Compound  Symmetry  Method  Remark  Result
Co2GeP  P21/c  ML-r2SCAN meta-GGA  -  energy of formation -0.4 eV/atom
lead hafnate–Ba$_{0.5}$Sr$_{0.5}$HfO$_3$ heterointerface on a (001) PbHfO$_3$ substrate  -  an ML model of a dielectric-dependent hybrid with spin–orbit coupling  this method failed a lab check  electron barrier from the first layer into the second 1.4 eV